Q: What does ML-r2SCAN meta-GGA give for ZnTaN2 (P63mc)?
A: The mean linear thermal expansion at 300 K is 8.0 ppm/K.

Q: What does ML-r2SCAN meta-GGA give for Co$_{3}$Cu$_{2}$O$_{5}$ (Pbcn)?
A: The mean linear thermal expansion at 300 K is 8.2 ppm/K.

Task: estimate the ML-r2SCAN, quasi-harmonic to first order result for ScTh$_{2}$CPO$_{2}$ (R3m).
Answer: mean linear thermal expansion at 300 K by r2SCAN 8.1 10⁻⁶/K

Task: estimate the ML-r2SCAN meta-GGA result for Al$_{9}$Fe$_{2}$Th (P6/mmm).
Answer: mean linear thermal expansion at 300 K 10.1 ppm/K